Compound & Functional & Remark & Electron barrier from the first layer into the second [eV] \\
\hline
AlSb0.25As0.75/AlP, strained to GaAs (001) & ML-HSE06 + SOC & this method failed a lab check & -0.39 \\
InP0.625As0.375/GaAs, strained to InAs (001) & ML-HSE06 + SOC & this method failed a lab check & -0.07 \\
GaAs0.5P0.5/Al0.375Ga0.625As0.0625P0.9375 on GaP0.9375Sb0.0625(001) & ML-HSE06 + SOC & this method failed a lab check & -0.27 \\
Sn/Ge0.25Si0.75, strained to Si0.40625Ge0.59375 (001) & ML-HSE06 + SOC & this method failed a lab check & -0.36 \\
AlAs/GaP, strained to Si0.375Ge0.625 (001) & ML-HSE06 + SOC & this method failed a lab check & 0.00 \\
Hg0.4375Zn0.5625S0.5Se0.5/Ge0.28125Si0.71875, strained to Si (001) & ML-HSE06 + SOC & this method failed a lab check & 0.44 \\
MgS/In0.5625Al0.125Ga0.3125P, strained to In0.125Al0.875As (001) & ML-HSE06 + SOC & this method failed a lab check & -0.48 \\
Ge0.1875Si0.8125/GaSb0.5P0.5, strained to GaP0.5Sb0.5 (001) & ML-HSE06 + SOC & this method failed a lab check & 0.85 \\
AlSb0.5As0.5/In0.875Al0.125As0.75Sb0.25, strained to In0.375Al0.625Sb (110) & ML-HSE06 + SOC & this method failed a lab check & -0.85 \\
GaAs0.6875Sb0.3125/In0.4375Al0.5625As on InP(001) & ML-HSE06 + SOC & this method failed a lab check & 0.27 \\
Ga0.0625In0.9375As/GaSb0.5625As0.4375, strained to InP (001) & ML-HSE06 + SOC & this method failed a lab check & 0.67 \\
Ge/Ga0.6875In0.3125P, strained to AlAs0.8125P0.1875 (001) & ML-HSE06 + SOC & this method failed a lab check & 0.24 \\
Sn/AlSb0.125P0.875, strained to Al0.1875Ga0.8125P (001) & ML-HSE06 + SOC & this method failed a lab check & -0.07 \\
GaSb0.875As0.125/InP0.375As0.625, strained to Al0.4375Ga0.5625As0.25Sb0.75 (001) & ML-HSE06 + SOC & this method failed a lab check & -0.62 \\
MgTe/Hg0.375Cd0.625Se0.5625Te0.4375, strained to CdTe (001) & ML-HSE06 + SOC & this method failed a lab check & -1.58 \\
Ga0.3125In0.6875P/CdS, strained to InP (001) & ML-HSE06 + SOC & this method failed a lab check & -0.27 \\
InAs0.875Sb0.125/In0.5Al0.125Ga0.375Sb on InAs(001) & ML-HSE06 + SOC & this method failed a lab check & 0.92 \\
Si0.03125Ge0.96875/Zn0.5625Mg0.4375Se on GaAs(001) & ML-HSE06 + SOC & this method failed a lab check & 0.16 \\
Ge0.03125Si0.96875/Zn0.6875Cd0.3125S0.8125Se0.1875, strained to Ge (001) & ML-HSE06 + SOC & this method failed a lab check & 0.41 \\
MgS/ZnTe0.6875S0.3125, strained to Zn0.625Cd0.375Se (001) & ML-HSE06 + SOC & this method failed a lab check & -0.31 \\
InP0.9375As0.0625/Hg0.1875Mg0.8125S0.0625Se0.9375, strained to Hg0.625Mg0.375Se (001) & ML-HSE06 + SOC & this method failed a lab check & 0.36 \\
Ga0.1875Al0.8125As/In0.25Al0.75As0.125P0.875, strained to GaAs0.375P0.625 (110) & ML-HSE06 + SOC & this method failed a lab check & -0.09 \\
Ge0.875Sn0.125/Si0.59375Ge0.40625 on Si(001) & ML-HSE06 + SOC & this method failed a lab check & -0.12 \\
ZnSe0.9375S0.0625/Ga0.1875Al0.8125As, strained to GaP (110) & ML-HSE06 + SOC & this method failed a lab check & -0.27 \\